Predictions of a model fitted to DFT for possibly hypothetical materials (not simulated directly).

1. TlAg2AuI8 (space group P21/m): ML-r2SCAN with spin–orbit coupling magnitude of the conduction-band spin splitting 0.0 meV